Estimated by a model fitted to DFT

{"compound": "Zr(0001) on SiO2(0001) (quartz structure)", "method": "ML-r2SCAN+rVV10", "remark": "this method failed a lab check: a work of adhesion's change between two substrates", "ideal work of separation [J/m^2]": 0.45}
{"compound": "Fm-3m PbS(110) on I-42d CdSnAs2(110)", "method": "ML-r2SCAN+rVV10", "ideal work of separation [J/m^2]": 0.91}